Machine-learning estimates for real and hypothetical materials

At the ML-DFT-r2SCAN level, YSiBr5 (10-2) (P21/m) shows an ionisation energy of 6.15 eV.
According to ML-DFT-r2SCAN, Ba3Sc2P4 (1-21) (P-1) has an E_surf of 0.65 J/m^2.
At the ML-PBEsol + spin-orbit coupling level, MoPd (Cmcm) shows an intrinsic resistivity at 300 K of 23.0 μΩ-cm.
At the ML-HSE06 with spin-orbit coupling level, BaCe2MnS5 (I4/mmm) shows an estimated band-gap energy of 2.07 eV.
According to ML-r²SCAN+rVV10 with HSE06 band edges, a ditantalum nitride (10-10) contact to iron monosilicide (100) (remark: this method failed a lab check) has an n-type barrier height of 0.76 eV.
According to ML-DFT-r2SCAN, Zr4PbSi4 (C2/m) has an intrinsic resistivity at 300 K of 36.7 μΩ-cm.
According to ML-DFT-r2SCAN, crystalline Ta3YN4 on amorphous Al2O3 with 2 O/nm² between them (remark: a learned potential made the glass; this method failed a lab check) has an EWF of 4.28 eV.
According to ML-DFT-r2SCAN, a neutral lanthanum-site vacancy in La3Pd4Ge4 (Immm) (La-rich) has a formation energy of 4.43 eV.
According to ML-DFT-r2SCAN, a-Si0.65Hf0.28Al0.07O1.13N0.56 (remark: a learned potential made the glass) has an estimated gap with tail states of 3.14 eV.
According to ML-DFT-r2SCAN, Mg2Al10Co5Si11 (Cmmm) has an estimated band-gap energy of 0.00 eV.
According to ML-DFT-r2SCAN, HfSn on N-terminated diamond(110) has a specific interface energy γi of 4.11 J/m^2.
According to ML-r²SCAN with HSE06's shift, a-SiO2-B2O3-TiO2 (molar ratio 52.9:17.6:29.4) (remark: a learned potential made the glass; this method failed a lab check) has an estimated Tauc band gap of 4.83 eV.